Estimates for ideal, clean interfaces

[ML-predicted r2SCAN+rVV10] TiSi2(010) (Cmcm) deposited on tetragonal Co2B(211): work of separation W_sep = 4.3 J/m²
[ML-predicted r2SCAN+rVV10] cubic CdS(110) deposited on tetragonal MgH2(110): work of separation W_sep = 0.5 J/m²
[ML-predicted r2SCAN+rVV10] I4/mmm SrGa4(112) on Pm-3m BaMoO3(100): work of separation W_sep = 1.4 J/m²
[ML-predicted r2SCAN+rVV10] orthorhombic Ir3Si4(100) deposited on tetragonal Cu2ZnGeSe4(001) (remark: this method failed a lab check: work of separation): work of separation W_sep = 1.2 J/m²